Estimated by a model fitted to DFT

| compound | symmetry | system | method | result |
|---|---|---|---|---|
| SnO | - | diffusing Ge interstitials [+4], tetragonal | ML-HSE06 | diffusion barrier 1.2 eV |
| ZrO2 | P21/c | Pt in interstitial configuration with charge +4, monoclinic | ML-HSE06 | migration energy 3.56 eV |
| AlAs | F-43m | Ge_int, q = 0, zinc-blende | ML-predicted r2SCAN | rate-limiting migration barrier 0.85 eV |
| SiC | P63mc | Sc hopping via vacancies, 4H, on C's site, paired with a vacancy of C, charge -2 | ML-r2SCAN | migration barrier 3.92 eV |
| C | Fd-3m | Zr_int, q = +2, diamond-cubic | estimated r2SCAN | long-range migration barrier 2.91 eV |
| SiGe | - | B interstitial in charge state 0, ordered zinc-blende | estimated r2SCAN | activation energy for migration 0.75 eV |
| Ga2O3 | C2/m | interstitial Br diffusion, β-phase, charge +3 | estimated r2SCAN | migration barrier 0.72 eV |
| GaSb | - | P on interstitial sites carrying total charge +1, zinc-blende | ML-HSE06 | migration barrier 0.7 eV |
| hafnon, HfSiO4 | - | P_O with a neighbouring V_O carrying total charge +1 | ML-r2SCAN | migration enthalpy 2.41 eV |
| zinc-blende ZnS | - | +1 state of Ru_i | ML-r2SCAN | energy barrier for diffusion (excluding formation) 0.71 eV |
| ZnSe | F-43m | Cu migration by the vacancy mechanism, zinc-blende, on Zn's site, paired with a vacancy of Zn, charge -3 | estimated HSE06 | diffusion barrier 1.33 eV |
| ZnTe | F-43m | +3 state of interstitial Bi atoms, zinc-blende | estimated r2SCAN | migration barrier 1.38 eV |
| Si | Fd-3m | La on Si moving with a neighbouring V_Si in the +3 charge state, diamond-cubic | ML-HSE06 | migration barrier 2.52 eV |
| Y3Al5O12 | - | N interstitial in charge state +1, garnet | surrogate r2SCAN | migration energy 1.22 eV |
| GeO2 | - | interstitial As atom carrying total charge -1, rutile | ML-r2SCAN | diffusion barrier 1.07 eV |
| bixbyite In2O3 | - | Mn_In + V_In complex with charge +1 | ML-estimated r2SCAN | rate-limiting migration barrier 2.78 eV |